Estimates from a network trained on simulations for materials that may not exist (not simulated directly).

[ML-r2SCAN] crystalline Ti3Hf gate on a-ZrO2 (remark: a learned potential made the glass): unrelaxed work of adhesion = 4.87 J m-2